amorphous Si79La17Sr4 oxide was studied in ML-r2SCAN (remark: a learned potential made the glass), where its E_form equals -3.1 eV atom⁻¹.